Values estimated by a neural network for known or invented materials (not simulated directly):

PbSn₀.₅Ti₀.₅O₃/PbHfO₃ heterostructure, strained to SrZr₀.₇₅Ti₀.₂₅O₃ (001) / an ML model of a dielectric-dependent hybrid + SOC (remark: this method failed a lab check) / electron barrier from the first layer into the second: 0.38 eV